Estimates from a network trained on simulations for materials that may not exist

Calculations on X2-Dy₂SiO₅ with ML-DFT (r2SCAN) yield a hole mass of 4.4 m0. Calculations on Cs₂Y₂CeTe₆ in No. 12 with ML-r²SCAN+rVV10 yield a hole mass of 1.06 m0. With ML-r²SCAN+rVV10, we obtain for Na₂PbMgBr₆ in No. 146 a hole mass of 2.75 m0. With ML-r²SCAN+U, we obtain for YBi3(BO3)4 in Cmce a hole mass of 2.41 m0. With ML-DFT (r2SCAN), we obtain for LiAlGe5 in C2 a hole mass of 0.271 m0. Calculations on Cu₂TiTe₂Se in No. 12 with ML-DFT (r2SCAN) yield a hole mass of 0.41 m0. With ML-r²SCAN+rVV10, we obtain for Mg₈Be₈ZnCd₃Te₂₀ in No. 8 a hole mass of 0.70 m0. With ML-r²SCAN+U, we obtain for CsNiScF₆ in No. 74 a hole mass of 7.9 m0. With ML-r²SCAN+rVV10, we obtain for CuIrCl6 in C2 a hole mass of 3.7 m0. With ML-HSE06 with spin-orbit coupling where it matters, averaged at 300 K, over all directions, we obtain for C₂S₂Cl₄ in No. 14 an average effective mass of holes with the HSE06 hybrid functional of 5.2 m0. With ML-r²SCAN+rVV10, we obtain for NiAsSe₃ in No. 12 a hole mass of 1.17 m0. With ML-r²SCAN+rVV10, we obtain for C₁₆H₂₀Cl₂SrO₁₀ in No. 2 a hole mass of 13.1 m0.